Rough figures, taken from calculations and perturbed at random.

This section concerns Zn in place of Ge or Si at the interface of Ge on Si0.25Ge0.75(001) (0.79×10¹⁴ per cm²) (remark: the alloy is an ordered stand-in), whose dopant energy at the interface relative to that in bulk Si0.25Ge0.75 in approximate r²SCAN is about -0.2 eV.
Estimated dopant energy at the interface relative to that in bulk In0.5Al0.5As for Si in place of Al or In at the interface of In0.5Al0.5As on InP(001) (0.72×10¹⁴ per cm²) (approximate r²SCAN): about -0.2 eV.
For Se replacing Ge or Si at the interface between Ge and the Si(001) substrate (1.69×10¹⁴ per cm²), approximate r²SCAN gives the segregation energy relative to bulk germanium as -0.17 eV.
Evaluating the segregation energy relative to bulk silicon for a substitutional Ga impurity (Ge or Si site) at the Si0.75Ge0.25-on-Si(110) interface (1.19×10¹⁴ per cm²) (remark: the alloy is an ordered stand-in) with approximate HSE06 gives about -0.20 eV.
Turning to interstitial sodium at the interface of germanium grown on (001)-oriented Si0.25Ge0.75 (0.79×10¹⁴ per cm²) (remark: the alloy is an ordered stand-in), the approximate r²SCAN segregation energy relative to bulk germanium amounts to 0.04 eV.
For reference, the approximate r²SCAN dopant energy at the interface relative to that in bulk In0.25Ga0.75As for silicon substituted for gallium or indium at the interface between In0.25Ga0.75As and the GaAs(001) substrate (0.78×10¹⁴ per cm²) is about 0.04 eV.
The segregation energy relative to bulk silicon obtained with approximate HSE06 for C replacing Ge or Si at the interface between Ge and the Si(110) substrate (1.59×10¹⁴ per cm²) is about -0.1 eV.
Approximate r²SCAN puts the dopant energy at the interface relative to that in bulk Si0.75Ge0.25 for a substitutional Bi impurity (Ge or Si site) at the Si0.75Ge0.25-on-Si(001) interface (0.84×10¹⁴ per cm²) (remark: the alloy is an ordered stand-in) at about -0.07 eV.
[approximate r²SCAN] The segregation energy relative to bulk silicon for a substitutional Bi impurity (Ge or Si site) at the Si0.5Ge0.5-on-Si(110) interface (0.6×10¹⁴ per cm²) (remark: the alloy is an ordered stand-in) is about 0.0 eV.
Next is Se substituting for Ge at the interface between GaAs and the Ge(001) substrate (1.55×10¹⁴ per cm²), where approximate r²SCAN puts the segregation energy relative to bulk germanium at -0.29 eV.
For the Ge/Si0.25Ge0.75(001) heterojunction with an interfacial Ge or Si atom replaced by Pb (0.79×10¹⁴ per cm²) (remark: the alloy is an ordered stand-in), approximate r²SCAN gives the segregation energy relative to bulk germanium as 0.0 eV.
The approximate r²SCAN functional places the segregation energy relative to bulk germanium for the Si0.5Ge0.5/Ge(001) heterojunction with an interfacial Ge or Si atom replaced by Al (0.78×10¹⁴ per cm²) (remark: the alloy is an ordered stand-in) at 0.08 eV.
For the dopant energy at the interface relative to that in bulk In0.5Al0.5As for oxygen substituted for arsenic or phosphorus at the interface between In0.5Al0.5As and the InP(001) substrate (1.43×10¹⁴ per cm²), the approximate r²SCAN value is about 0.41 eV.
